Estimated by a model fitted to DFT

| formula | functional | remark | work of separation (WoS) [J/m2] |
|---|---|---|---|
| Sr2TiO4 (001)/MnSe (100) junction | estimated r²SCAN+rVV10 | - | 1.25 |
| Pnma IrGe(001) on C2/c ZnSiO3(110) | estimated r²SCAN+rVV10 | this method failed a lab check: work of separation | 0.96 |
| Hf5Al3N (0001)/HfTe5 (010) junction | estimated r²SCAN+rVV10 | - | 1.65 |
| Cu3Au (110)/Sb2S3 (101) junction | estimated r²SCAN+rVV10 | this method failed a lab check: work of separation | 1.37 |
| I4/mmm Mn2Au(001) on P-6m2 TaN(10-10) | estimated r²SCAN+rVV10 | - | 2.71 |
| WC (10-11)/Ag2SO4 (001) junction | estimated r²SCAN+rVV10 | this method failed a lab check: work of separation | 2.23 |
| Fm-3m Ag(111) on Pnma PdSi(101) | estimated r²SCAN+rVV10 | - | 2.06 |
| Nb (111)/ScF3 (110) junction | estimated r²SCAN+rVV10 | this method failed a lab check: work of separation | 1.23 |